Machine-learning estimates, not calculations

trigonal dititanium oxide (0001)/hexagonal chromium aluminum carbide (0001) interface | surrogate r2SCAN+rVV10 | work of separation: 5.86 J m-2
hexagonal technetium(0001)/orthorhombic SrCaGe(001) interface | surrogate r2SCAN+rVV10 (remark: this method failed a lab check: work of separation) | work of separation: 2.11 J m-2
cubic Laves phase HfMo2(111)/half-Heusler HoAuSn(110) interface | surrogate r2SCAN+rVV10 (remark: this method failed a lab check: work of separation) | work of separation: 3.37 J m-2
Im-3m W(100) on Fm-3m RbF(100) | surrogate r2SCAN+rVV10 (remark: this method failed a lab check: work of separation) | work of separation: 0.66 J m-2
orthorhombic distrontium silicide (001)/titanium dioxide (112) (I4_1/amd) interface | surrogate r2SCAN+rVV10 | work of separation: 0.99 J m-2
fluorite-type nickel disilicide (111)/hexagonal LiPd(0001) interface | surrogate r2SCAN+rVV10 | work of separation: 3.15 J m-2
monoclinic Ag2ZnSiO4(010)/tetragonal zinc fluoride (101) interface | surrogate r2SCAN+rVV10 | work of separation: 0.84 J m-2
tetragonal titanium aluminide (101)/hexagonal Pd2Ge(10-10) interface | surrogate r2SCAN+rVV10 | work of separation: 3.49 J m-2
orthorhombic lanthanum chromite (100)/tetragonal InGaP2(112) [zincblende (110)] interface | surrogate r2SCAN+rVV10 | work of separation: 1.67 J m-2
zircon-type hafnium silicate (100)/tetragonal yttrium phosphate (100) interface | surrogate r2SCAN+rVV10 | work of separation: 2.21 J m-2
P63/mmc Tl(10-10) on Fm-3m NiSi2(110) | surrogate r2SCAN+rVV10 | work of separation: 1.06 J m-2
cubic CoGa(110)/anti-ThCr2Si2-type Gd2BiO2(103) interface | surrogate r2SCAN+rVV10 | work of separation: 1.48 J m-2
cubic HoTl(111)/cubic niobium nitride (100) interface | surrogate r2SCAN+rVV10 | work of separation: 1.85 J m-2
tetragonal iron platinum (001)/tetragonal Cu2HgGeS4(001) interface | surrogate r2SCAN+rVV10 (remark: this method failed a lab check: work of separation) | work of separation: 2.86 J m-2
CaCu5-type ThIr5(10-10)/α-W(111) interface | surrogate r2SCAN+rVV10 | work of separation: 5.39 J m-2
fcc platinum(111)/tetragonal cobalt distannide (110) interface | surrogate r2SCAN+rVV10 | work of separation: 3.14 J m-2
α-Ta(100)/monoclinic hafnium oxide (10-1) interface | surrogate r2SCAN+rVV10 (remark: this method failed a lab check: work of separation) | work of separation: 2.68 J m-2
cubic Co2MnSi(111)/D03 triiron aluminide (111) interface | surrogate r2SCAN+rVV10 | work of separation: 6.23 J m-2
P63/mmc Ti2GaN(0001) on Pm-3n Nb3Sn(111) | surrogate r2SCAN+rVV10 | work of separation: 3.85 J m-2
P-3m1 Sc2C(0001) on P4/mmm Sr2Nb5O9(001) | surrogate r2SCAN+rVV10 | work of separation: 2.37 J m-2
P21/m Pt6Si5(001) on P63/mmc Be(10-10) | surrogate r2SCAN+rVV10 | work of separation: 3.49 J m-2
rhombohedral indium monoselenide (0001)/rhombohedral calcium hexafluoroplatinate (01-12) interface | surrogate r2SCAN+rVV10 | work of separation: 0.22 J m-2
body-centered tetragonal indium(001)/orthorhombic yttrium fluoride (010) interface | surrogate r2SCAN+rVV10 (remark: this method failed a lab check: work of separation) | work of separation: 0.26 J m-2
hexagonal aluminum nitride (0001)A/rhombohedral MgPSe3(0001) interface | surrogate r2SCAN+rVV10 | work of separation: 0.82 J m-2
bcc niobium(111)/cubic V3Sn(111) interface | surrogate r2SCAN+rVV10 | work of separation: 4.59 J m-2
cubic scandium dodecaboride (110)/orthorhombic scandium(III) sulfide (001) interface | surrogate r2SCAN+rVV10 (remark: this method failed a lab check: work of separation) | work of separation: 1.75 J m-2
cubic SiGe(110)/cubic lithium antimonide (110) interface | surrogate r2SCAN+rVV10 | work of separation: 1.28 J m-2
rhombohedral sodium lutetium sulfide (10-14)/tetragonal zinc gallium selenide (100) interface | surrogate r2SCAN+rVV10 | work of separation: 0.25 J m-2
cubic xenon(110)/orthorhombic palladium diselenide (001) interface | surrogate r2SCAN+rVV10 | work of separation: 0.18 J m-2
hexagonal AuSn(0001)/tetragonal lithium cyanamide (100) interface | surrogate r2SCAN+rVV10 (remark: this method failed a lab check: work of separation) | work of separation: 0.57 J m-2
orthorhombic TaNi3(001)/CsCl-type NdHg(110) interface | surrogate r2SCAN+rVV10 | work of separation: 2.96 J m-2
Pm-3m TmAu(100) on Pm-3m SmRh(100) | surrogate r2SCAN+rVV10 | work of separation: 4.16 J m-2